Estimates, from a fitted model

For each compound: ML-estimated direct bandgap [eV]; ML-estimated fundamental gap [eV]; ML-estimated enthalpy of formation [eV per atom]
R$\bar{3}$ Cr$_{1.485}$Rh$_{0.495}$Se$_3$ | 0.61 0.49 -0.63
Cd$_3$Te$_2$I$_2$ | 2.41 2.35 -0.58
Cu$_2$K$_2$TeBr$_{10}$ | 1.69 1.73 -0.9
Li3PrN2 | 2.03 1.76 -0.9
AsSiB$_4$ | 2.89 2.65 -0.20
Fm-3m PbSbO3 | 2.94 2.26 -1.4
V2RuS6 | 0.63 0.55 -0.9
ZnO3 | 4.20 3.70 -0.66